| Crystal | Space group | Method | Plasmonic quality factor −ε_1/ε_2 at 633 nm |
|---|---|---|---|
| Y2MgSnPd2Pb2 | Imm2 | ML-r2SCAN | 0.0 |
| Mg3Rh7Pd2 | P2/m | ML-r2SCAN | 0.8 |
| Ag5As | Cmmm | ML-r2SCAN | 0.5 |
| LaNbN2 | Fd-3m | ML-r2SCAN | 0.8 |
| LaYRh4Li4 | P4/mmm | ML-r2SCAN | 0.2 |
| Ni4Sn16IrPd3 | Cm | ML-r2SCAN | 0.2 |
| SrPd2Ga5 | P42/nmc | ML-r2SCAN | 0.7 |
| Y2Ni3CrSi4 | P-4m2 | ML-r2SCAN | 0.0 |
| CaPd2InAs | I4mm | ML-r2SCAN | 0.3 |
| La2Pd4AuAl3 | P4/mbm | ML-r2SCAN | 0.6 |
| Hf3Si | P42/n | ML-r2SCAN | 0.0 |
| Rh4InAl | F-43m | ML-r2SCAN | 0.4 |
| HfCu4Zn | F-43m | ML-r2SCAN | 0.5 |
| Sc9Co9Os2Rh4 | P2_1/m | ML-r2SCAN | 0.0 |
| Sc2MnPd5 | Pbam | ML-r2SCAN | 0.0 |
| Zr4NbCu3Rh7 | Fm-3m | ML-r2SCAN | 0.0 |
| Mn8NiTe4S3 | Pbam | ML-r2SCAN | 0.0 |
| Mg3Pd4In | R-3m | ML-r2SCAN | 1.8 |
| NiRh4Y2 | R-3m | ML-r2SCAN | 0.4 |
| CaBi2Al | Pnma | ML-r2SCAN | 0.0 |
| Ru2MnAl | P4/mmm | ML-r2SCAN | 0.0 |
| Sc6HfS8 | Fm-3m | ML-r2SCAN | 1.5 |
| Ba2CuAg | R3m | ML-r2SCAN | 1.1 |
| Zn3PSn5 | P6/mmm | ML-r2SCAN | 0.8 |
| Ti6IrGa | Pm-3 | ML-r2SCAN | 0.3 |
| Ti4Nb3Sn | P4/mmm | ML-r2SCAN | 0.2 |
| Ni8As2S | C2/m | ML-r2SCAN | 0.2 |
| Hf4LiInN2 | P-6m2 | ML-r2SCAN | 0.0 |
| Y3HfZr6C2N6O2 | P1 | ML-r2SCAN | 2.0 |
| LaCu6As6 | Imm2 | ML-r2SCAN | 0.0 |
| MgPtFe11 | Cm | ML-r2SCAN | 0.2 |
| CaYPdCu | Amm2 | ML-r2SCAN | 0.5 |